ML-r²SCAN predicts that LaCa2Al6 [No. 191] has a spectral width of the indefinite-permittivity range of 0.00 eV. ML-r2SCAN+rVV10 predicts that La2Au2Sb [Immm] has a spectral width of the indefinite-permittivity range of 0.00 eV. ML-r2SCAN+rVV10 predicts that Ca2Y3Bi12Pd5 [No. 162] has a spectral width of the indefinite-permittivity range of 0.00 eV. ML-r²SCAN predicts that BaScZn10 [No. 47] has a spectral width of the indefinite-permittivity range of 0.00 eV. ML-r²SCAN gives NdPtSb [No. 194] a spectral width of the indefinite-permittivity range of 0.00 eV. ML-r²SCAN gives CaY4Cu5 [No. 137] a spectral width of the indefinite-permittivity range of 0.00 eV. ML-r²SCAN gives Zr5V2Mo2 [C2/m] a spectral width of the indefinite-permittivity range of 0.00 eV. ML-r²SCAN predicts that NiRh2ZnC [No. 123] has a spectral width of the indefinite-permittivity range of 0.00 eV. ML-r²SCAN gives Ca2Pd5Pt5 [No. 47] a spectral width of the indefinite-permittivity range of 0.00 eV. ML-r²SCAN predicts that LaRh3Co2 [No. 12] has a spectral width of the indefinite-permittivity range of 0.00 eV. ML-r²SCAN predicts that Fe3B5 [P21/m] has a spectral width of the indefinite-permittivity range of 0.00 eV. ML-r²SCAN gives Hf5RhSn3 [No. 193] a spectral width of the indefinite-permittivity range of 0.00 eV. ML-r²SCAN predicts that Er4Pt3Cu [No. 166] has a spectral width of the indefinite-permittivity range of 0.00 eV. ML-r²SCAN predicts that Hf2RhIr5 [Amm2] has a spectral width of the indefinite-permittivity range of 0.00 eV. ML-r²SCAN predicts that NaMn5 [No. 65] has a spectral width of the indefinite-permittivity range of 0.00 eV. ML-r²SCAN gives Ti3Ir2Pd [No. 65] a spectral width of the indefinite-permittivity range of 0.00 eV.